Values estimated by a neural network for materials that may not exist (not calculations)

When PrY3S6 (P2_1/m, No. 11) (at 300 K) is calculated with ML-r2SCAN, the phonon frequency below which 90% of the heat is carried is 124 1/cm. We ran ML-r2SCAN+rVV10 shifted to the HSE06 gap on Cs6H3BrClF3 (P1) and found that its direct optical absorption coefficient α at λ = 589 nm is 0.0 per μm. We ran ML-r2SCAN on HfAl3Si (Immm, No. 71) and found that its imaginary part of the interband dielectric function at 5 eV is 10.3. When MgGaRhO4 (Imma, No. 74) is calculated with ML-r2SCAN, the C44 is 94.3 GPa. We ran ML-r2SCAN with HSE06 band edges on MgEr on top of AlN(000-1) (remark: this method failed a lab check; 4f levels left out) and found that its hole Schottky barrier is 3.81 eV. We ran ML-r2SCAN+rVV10 with HSE06 band edges on a substitutional dysprosium impurity at the indium site in SrIn2Se4 (Fddd, No. 70) (in the growth that favours it most) (remark: further charges may be stable) and found that its formation energy at the VBM for charge state -1 is 3.89 eV. When K2NaBe2F7 (P-42_1m, No. 113) is calculated with ML-r2SCAN shifted to the HSE06 gap, the refractive index for 589 nm light polarised parallel to the c-axis is 1.35. When a substitutional nickel impurity at the cadmium site in CdInSbTe (R3m, No. 160) is calculated with ML-HSE06 (remark: further charges may be stable), the trap depth E_c − E_t (-/0) is 0.30 eV. We ran ML-r2SCAN on CaHgSbN (P4/nmm, No. 129) and found that its unscreened plasma energy of the conduction electrons is 4.55 eV. When Li5Tl2Zn2Cr3S10 (P2/m, No. 10) is calculated with ML-r2SCAN, the c-axis electron effective mass is 2.26 m0. We ran ML-r2SCAN+U on Al2CrTi3(PO4)6 (R3, No. 146) and found that its spacing of the two lowest conduction bands in the spin channel of the CBM is 0.02 eV. When BaAgIrBe2 (I-4m2) is calculated with ML-r2SCAN, the mean interband ε″ (800–2500 nm) is 23.5. We ran ML-r2SCAN on Ba6ZnAl (I4/mmm, No. 139) and found that its width of the hyperbolic region is 0.000 eV. We ran ML-r2SCAN+rVV10 on Ti3Ni12Bi3O4 (P-62m, No. 189) and found that its lowest plasmon frequency is 13.5 eV. When PaZr2 (Cmcm, No. 63) is calculated with ML-r2SCAN, the small-sphere absorption in water over the 700–1350 nm range is 3.21 μm²/μm³. We ran ML-r2SCAN on Ti2Ni2Ba (Cmmm) and found that its mean interband ε″ (800–2500 nm) is 31.1.